Surrogate-model predictions

When hexagonal LaZn<sub>5</sub>(11-21) on top of hexagonal tantalum disilicide (10-11) is calculated with ML-predicted r²SCAN+rVV10, the work of interfacial separation is 2.64 J m-2.
We ran ML-predicted r²SCAN+rVV10 on β-W(110) on top of pyrite-type palladium diarsenide (110) and found that its work of interfacial separation is 3.8 J m-2.
When cubic SrTl(110) on top of hexagonal Sc<sub>5</sub>Ge<sub>3</sub>(10-10) is calculated with ML-predicted r²SCAN+rVV10, the work of interfacial separation is 1.82 J m-2.
We ran ML-predicted r²SCAN+rVV10 on orthorhombic barium carbonate (001) on top of 4H silicon carbide (0001)B and found that its work of interfacial separation is 1.44 J m-2.
When tin monoxide (001) with a strontium(111) overlayer is calculated with ML-predicted r²SCAN+rVV10 (remark: this method failed a lab check: a work of adhesion's change between two substrates), the work of separation (WoS) is 0.58 J m-2.
We ran ML-predicted r²SCAN+rVV10 on bcc niobium(100) on top of silica(100) [P4<sub>1</sub>2<sub>1</sub>2] (remark: this method failed a lab check: work of separation) and found that its work of interfacial separation is 2.85 J m-2.
When hexagonal thulium(10-10) on top of MAX-phase Ti<sub>2</sub>GaN(0001) is calculated with ML-predicted r²SCAN+rVV10, the work of interfacial separation is 3.22 J m-2.
We ran ML-predicted r²SCAN+rVV10 on orthorhombic Sr<sub>3</sub>GeO(010) on top of rhombohedral aluminum fluoride (01-12) and found that its work of interfacial separation is 1.55 J m-2.
When Ti-terminated calcium titanate (010) with a lead(001) overlayer is calculated with ML-predicted r²SCAN+rVV10 (remark: this method failed a lab check: a work of adhesion's change between two substrates), the work of separation (WoS) is 0.45 J m-2.
We ran ML-predicted r²SCAN+rVV10 on I-42d CuPN2(110) on P-3m1 ZrS2(0001) and found that its work of interfacial separation is 0.55 J m-2.
We ran ML-predicted r²SCAN+rVV10 on fcc gold(100) on top of pyrite-type palladium diantimonide (100) and found that its work of interfacial separation is 1.72 J m-2.
We ran ML-predicted r²SCAN+rVV10 on fcc actinium(111) on top of tetragonal potassium tetrachloropalladate(II) (100) (remark: this method failed a lab check: work of separation) and found that its work of interfacial separation is 1.95 J m-2.
We ran ML-predicted r²SCAN+rVV10 on Pm-3m PrB6(111) on Fm-3m Co2MnGa(110) and found that its work of interfacial separation is 2.74 J m-2.
When lanthanum phosphate (010) with a lead(001) overlayer is calculated with ML-predicted r²SCAN+rVV10 (remark: this method failed a lab check: a work of adhesion's change between two substrates), the work of separation (WoS) is 0.33 J m-2.
When B<sub>27</sub>-TiB(101) on top of hexagonal vanadium phosphide (10-10) is calculated with ML-predicted r²SCAN+rVV10, the work of interfacial separation is 3.51 J m-2.
We ran ML-predicted r²SCAN+rVV10 on wolframite indium niobate (110) on top of α-CdP<sub>2</sub>(110) and found that its work of interfacial separation is 0.95 J m-2.